# Output of a DFT surrogate for materials that may not exist (not first-principles results)

compound  theory  remark  work of separation [J/m²]
C2/c LuNbO4(110) on Fm-3m MgO(100)  ML-r²SCAN+rVV10  this method failed a lab check  1.11